Machine-learning estimates, not calculations

ML-predicted r²SCAN+rVV10 gives Fm-3m Pd(111) on Fd-3m MgAl2O4(100) (remark: this method failed a lab check: work of separation) a work of separation of 1.39 J/m².